ML-DFT (r2SCAN) gives CaCrF6 (R-3m) a log moment slope with log volume of 0.1. ML-DFT (r2SCAN) predicts that GaCaH5 (Pnma) has a hydrostatic bulk modulus of 30 GPa.